# ML estimates for known or invented materials

Q: What does ML-r²SCAN give for a tetragonal PdW6Zr3(110) slab (P4/mmm)?
A: The surface energy per unit area is 2.61 J/m^2.

Q: What does ML-r²SCAN give for a tetragonal MgI2(110) slab (P42/mnm)?
A: The IP is 6.58 eV.